ML estimates (not simulated directly).

Mg8In2Sn [C2/m, #12]
functional: ML-r2SCAN
resistivity ρ at 300 K: 14 uOhm cm

ZnTe/GaAs0.3125Sb0.6875 on InP(110)
functional: ML-HSE06 + SOC
remark: this method failed a lab check
conduction band offset Ec(second layer) − Ec(first layer): -0.7 eV

SrVRh6O14 [F222, #22]
functional: ML-r2SCAN
bulk modulus K: 162 GPa

amorphous In0.75B0.16La0.09OxNy (N/(N+O) = 0.45)
functional: ML-r2SCAN
remark: a learned potential made the glass
static k value: 20

amorphous Al77Ti17La6 oxide
functional: ML-r2SCAN+rVV10
remark: a learned potential made the glass
density: 3.6 g/cm3

PtS2(0001)/SnSe2(0001)
functional: ML-r2SCAN+rVV10
remark: this method failed a lab check
separation work: 0.3 J m-2

Lu2Ti2O7(110) on a RbI(100) substrate
functional: ML-r2SCAN+rVV10 with HSE06 band edges
valence band offset Ev(film) − Ev(substrate): -0.9 eV

amorphous Al90B5N5 (mass density 2.336 g cm⁻³)
functional: ML-r2SCAN
remark: a learned potential made the glass
static k value: 16

BaSrZrSi [Imma, #74]
functional: ML-r2SCAN
estimated bandgap: 0.0 eV

F-43m AlAs(110) on Fm-3m AgBr(111)
functional: ML-r2SCAN+rVV10
remark: this method failed a lab check
separation work: 0.9 J m-2

amorphous SiO2/HfO2 with an oxide layer of 75% B and 25% Lu
functional: ML-r2SCAN
remark: a learned potential made the glass; this method failed a lab check; the HfO2 is largely crystalline
Vth change: -0.18 V

Cu3PSe4 [I-42m, #121], nitrogen dopant on a selenium site
functional: ML-r2SCAN with HSE06 band edges
remark: further charges may be stable
transition level ε(0/-1) measured from the VBM: 0.0 eV

C3H10CuO8 [P21/c, #14]
functional: ML-r2SCAN
hole mass: 20 m_0

Ni2PtRh2Au2 [C2/m]
functional: ML-r2SCAN
shear modulus G: 64 GPa

Gd2USe5 [Pnma, #62], selenium vacancy, under the most favorable growth conditions for the defect
functional: ML-r2SCAN+rVV10 with HSE06 band edges
remark: further charges may be stable
defect formation enthalpy with the Fermi energy at midgap: 0.9 eV

RbSrCoF6 [P1, #1]
functional: ML-r2SCAN+U
remark: without LO-TO splitting
highest Γ-point phonon frequency: 554 1/cm

Ba2SbBr [R-3m, #166]
functional: ML-HSEsol
estimated bandgap: 1.4 eV

Ir(001) in contact with ZrSi(210)
functional: ML-r2SCAN+rVV10
remark: this method failed a lab check
ideal work of separation (W_sep): 5.1 J m-2

Si(100) covered by ScGa, with B segregation
functional: ML-r2SCAN
interface energy per unit area: 0.3 J m-2

Sn16SeS31 [R3m, #160], sulfur-on-tin antisite, under the most favorable growth conditions for the defect
functional: ML-r2SCAN+rVV10 with HSE06 band edges
remark: further charges may be stable
defect formation enthalpy with the Fermi energy at midgap: 1.8 eV

RuO2(101) on SrF2(111), coincidence cell 3
functional: ML-r2SCAN+rVV10 with HSE06 band edges
remark: this method failed a lab check
n-type Schottky barrier height: 4.0 eV

amorphous S31Sb63Te6
functional: ML-r2SCAN with HSE06's shift
remark: a learned potential made the glass; this method failed a lab check
estimated Tauc optical gap: 0.5 eV

Ag2MgGeS4 [I-4], Ag vacancy
functional: ML-HSE06
remark: further charges may be stable
transition level ε(0/-1) measured from the VBM: 0.2 eV

LiAt·H2O [Pmma, #51], neutral oxygen vacancy, under oxygen-rich conditions
functional: ML-r2SCAN
formation energy E_f: 3.6 eV

MnTaN(001) slab [P4/nmm, #129]
functional: ML-r2SCAN
work function: 3.0 eV

3C-SiC(100) covered by PdSi
functional: ML-r2SCAN with HSE06 band edges
remark: this method failed a lab check
n-type Schottky barrier height: 0.5 eV

Ni5Pd [Cmmm, #65]
functional: ML-PBEsol
resistivity ρ at 300 K: 2.5 uOhm cm

La3HfRh4(001) slab [P4/mmm, #123]
functional: ML-r2SCAN
work function: 2.1 eV

K2MgPbF6 [P21/c, #14]
functional: ML-r2SCAN
heat of formation: -3.2 eV atom⁻¹

Sc2NbN [P-4m2, #115]
functional: ML-r2SCAN
estimated bandgap: 0.0 eV

amorphous Sb16Se79Si5
functional: ML-r2SCAN+rVV10
remark: a learned potential made the glass
density: 4.5 g/cm3

Ag3Sb on AlGaN2(000-1)
functional: ML-r2SCAN
interface energy per unit area: 1.9 J m-2